Surrogate-model predictions

- monoclinic HfO2, vacancy of O next to interstitial Mn: ML-estimated HSE06 binding energy (positive if they attract) (v_O(+2) + Mn_i(+2) → v_O–Mn_i(+4)) -0.34 eV
- 4H-SiC, vacancy-mediated vanadium diffusion on the carbon sublattice, q = 0: ML-estimated DFT-HSE06 migration barrier 4.79 eV